Estimated by a model fitted to DFT

We ran ML-predicted HSE06 on a complex of Na occupying one Ga site and interstitial C at nearest-neighbour separation in zinc-blende GaAs [F-43m] and found that its binding energy with the Fermi level at the conduction band's bottom is 0.28 eV.
When substitutional Fe on the Ge site adjacent to Hf substituting for Ge in α-quartz GeO2 [P3121] is calculated with surrogate HSE06, the binding energy (positive if they attract) (Fe_Ge(+1) + Hf_Ge(+1) → Fe_Ge–Hf_Ge(+2)) is 0.38 eV.
We ran ML-predicted HSE06 on the 1NN complex of one W atom in place of a host Hf atom with Sr substituting for Hf in HfO2 [Pca21] (remark: shallow levels aren't counted) and found that its E_C − ε(-6/-8) is 0.12 eV.
When C on Se's site next to Li on Zn's site in sphalerite ZnSe is calculated with surrogate HSE06 (remark: shallow levels aren't counted), the E_C − ε(-2/-3) is 0.51 eV.
We ran surrogate HSE06 on Si on the N site beside a Nb_Si substitution in beta-Si3N4 [P63/m] (remark: shallow levels aren't counted) and found that its transition level below conduction band (+3/+2) is 4.83 eV.
When P replacing a N atom paired with an O_i interstitial in wurtzite GaN is calculated with estimated HSE06, the binding energy (Fermi level at mid-gap) is 0.3 eV.
When substitutional Mg on the Mo site adjacent to an interstitial Li atom in 2H-MoS2 is calculated with ML-predicted HSE06 (remark: shallow levels aren't counted), the transition level above valence band (-1/-2) is 0.64 eV.
When substitutional Si on the C site as a nearest neighbour of a single B atom replacing C in diamond is calculated with ML-estimated HSE06, the complex binding energy for total charge 0 is 0.29 eV.
We ran ML-r2SCAN on Re_Si + V_Si complex carrying total charge -1 in SiC [P63mc] (4H) and found that its rate-limiting migration barrier is 4.02 eV.
When a nearest-neighbor pair of a Ni interstitial and a S atom occupying a Si site in silicon is calculated with ML-HSE06, the binding energy for all-neutral constituents is 0.43 eV.
We ran estimated HSE06 on C on W's site next to interstitial Na in 2H-WSe2 [P63/mmc] and found that its neutral complex dissociation energy is 1.56 eV.
We ran ML-predicted HSE06 on substitutional Hf on the Al site next to substitutional Be on the Al site in θ-Al2O3 and found that its pair binding energy at total charge +1 is 0.19 eV.
We ran ML-predicted HSE06 on the Si-on-Zr substitution as a nearest neighbour of Te on the O sublattice in monoclinic ZrO2 [P21/c] and found that its binding energy (positive if they attract) (between neutral defects) is 1.88 eV.
We ran estimated HSE06 on a nearest-neighbor pair of the magnesium vacancy and a barium atom occupying a magnesium site in rock-salt MgO and found that its energy released by the reaction Ba_Mg(0) + v_Mg(0) → Ba_Mg–v_Mg(0) is 1.97 eV.
When substitutional Cd on the Sr sublattice paired with a Cu_i interstitial in antiferrodistortive SrTiO3 is calculated with ML-predicted HSE06, the energy lowering upon pairing, Cd_Sr(0) + Cu_i(+2) → Cd_Sr–Cu_i(+2) is 0.38 eV.
We ran ML-estimated HSE06 on Ge on B's site next to Si on B's site in cubic BAs and found that its binding energy, neutral complex from neutral partners is -0.35 eV.